Estimated by a model fitted to DFT

With ML-HSE06, we obtain for a nearest-neighbor pair of S in place of one O atom and Be in place of one Mg atom in rock-salt MgO (remark: shallow levels aren't counted) a ε(+2/0) referenced to the valence band edge of 0.88 eV.
Calculations on the nearest-neighbour pair of Na at a site normally held by Zr and a single Hf atom replacing Zr in monoclinic ZrO2 with ML-estimated HSE06 (remark: shallow levels aren't counted) yield a -1/-3 level relative to the VBM of 1.63 eV.
With surrogate HSE06, we obtain for Lu on Hf's site next to interstitial O in monoclinic HfO2 [P21/c] (remark: shallow levels aren't counted) a transition level below conduction band (+1/0) of 4.5 eV.
With estimated HSE06, we obtain for Cd on Al's site next to interstitial Li in θ-Al2O3 a charge-neutral pair binding energy of 6.35 eV.
With ML-estimated HSE06, we obtain for H on interstitial sites [-1] in wurtzite GaN a migration barrier of 1.72 eV.
Calculations on interstitial Cl immediately neighbouring Ge substituting for Si in silicon with ML-predicted HSE06 yield a stabilization energy of the pair in Ge_Si(0) + Cl_i(0) → Ge_Si–Cl_i(0) of -0.05 eV.
Calculations on a nearest-neighbor pair of a H_i interstitial and Ca substituting for Ga in CuAu-I ordered InGaAs2 [P-4m2] (an ordered alloy) with surrogate HSE06 yield a binding energy (Fermi level at the conduction band's bottom) of 0.66 eV.
With estimated HSE06, we obtain for Mg on Si's site next to interstitial Cu in zinc-blende SiC a binding energy of the pair in charge state -1 of 1.73 eV.